Machine-learning estimates, not calculations

The Cd–Cu complex (Cd_Hf–Cu_Hf) in baddeleyite-type HfO2 was studied in ML-HSE06 (remark: shallow levels aren't counted), where its (4-/5-) defect level above the top of the valence band equals 3.7 eV.

Within estimated HSE06, Sn on Ga's site next to Y on Ga's site in wurtzite GaN (P63mc) is found to have a binding energy (Sn_Ga^• + Y_Ga^× -> (Sn_Ga-Y_Ga)^•, energy cost of separating the pair) of -0.03 eV.

Within estimated HSE06, the Be–C complex (Be_Al–C_O) in alpha-Al2O3 (remark: shallow levels aren't counted) is found to have a (2+/+) defect level above the top of the valence band of 3.08 eV.

Within ML-estimated HSE06, the B–O complex (B_C–O_Si) in 3C-SiC (F-43m) is found to have a binding energy (neutral defects, energy cost of separating the pair) of 2.81 eV.

Within estimated HSE06, the vacancy–Co complex (Va_Si–Co_i) in Si-I (remark: shallow levels aren't counted) is found to have a (0/-) defect level below the bottom of the conduction band of 0.46 eV.

The N–Mn complex (N_O–Mn_i) in C-type Sc2O3 was studied in ML-estimated HSE06, where its binding energy (neutral defects, energy cost of separating the pair) equals 2.63 eV.

Interstitial Cu diffusion in ordered ferroelectric HfZrO4 (Pc) (2+ charge state) was studied in estimated HSE06, where its migration barrier equals 1.83 eV.

Within ML-HSE06, B on Sn's site next to Nb on Sn's site in rutile SnO2 (P42/mnm) (remark: shallow levels aren't counted) is found to have a (+/0) defect level above the top of the valence band of 0.55 eV.

As on N's site next to Mn on Al's site in wurtzite AlN (P63mc) was studied in ML-estimated HSE06 (remark: shallow levels aren't counted), where its (+/0) defect level above the top of the valence band equals 1.65 eV.

Al on In's site next to Zn on Ga's site in InGaZnO4 (P2/m) (an ordered alloy) was studied in ML-HSE06 (remark: shallow levels aren't counted), where its (0/-) defect level below the bottom of the conduction band equals 2.28 eV.

Within ML-estimated HSE06, the C–Ga complex (C_i–Ga_i) in beta-Ga2O3 (remark: shallow levels aren't counted) is found to have a (4+/3+) defect level above the top of the valence band of 1.75 eV.

The K–Re complex (K_Si–Re_Si) in alpha-quartz SiO2 was studied in ML-predicted HSE06 (remark: shallow levels aren't counted), where its (+/0) defect level below the bottom of the conduction band equals 6.17 eV.